ML-DFT (r2SCAN) predicts that CaPtAu$_3$ (space group Cmcm, #63) has an imaginary dielectric function ε$_2$ (interband only) at 0.5 eV of 49.
ML-r²SCAN+U predicts that FeNi$_2$Ir$_5$WO$_{18}$ (space group Pn$\bar{3}$, #201) has a F$_{vib}$(200 K) of 62.3 meV/atom.
ML-DFT (r2SCAN) gives Li$_2$NiSn (space group Fm$\bar{3}$m, #225) a ΔE$_f$ with SOC of -0.30 eV per atom.
ML-hybrid DFT (HSE06) gives ordered In$_{1.75}$Al$_{0.25}$O$_3$ (space group C2/c, #15) an optical refractive index of 1.99.
ML-r²SCAN+rVV10 predicts that Os(0001) on ruthenium diboride-structured OsB$_2$(210) has a metal–substrate distance of 1.49 angstrom.
ML-DFT (r2SCAN) gives YPd$_2$Cu (space group P4/mmm, #123) a reflection dip wavelength λ$_{dip}$ of 528 nm.
ML-DFT (r2SCAN) gives Rb$_8$As$_2$Se (space group C2/m, #12) a density of 3.38 g cm⁻³.
ML-DFT (r2SCAN) predicts that Cs$_2$SrZn$_3$F$_{12}$ (space group R$\bar{3}$m, #166) has a magnetic moment per atom of 0.103 μB/atom.
ML-DFT (r2SCAN) predicts that a (100)-oriented beta-NaAlO$_2$ surface has a direction-averaged surface stress (tensile positive) of -0.49 N/m.
ML-r²SCAN+rVV10 shifted to the HSE06 gap predicts that C$_{24}$H$_{20}$BrClO$_3$ (space group P1, #1) has a birefringence in the long-wavelength limit of 0.248.
ML-r²SCAN shifted to the HSE06 gap+SOC gives LaBiO$_3$ (space group Pnma, #62) an ideal solar cell efficiency for a 0.5 μm thick absorber with direct absorption only of 0.8 %.
ML-r²SCAN+rVV10 gives Cu$_4$GaGe$_3$ (space group Pmm2, #25) a maximum on-site magnetic moment of 0.219 μB.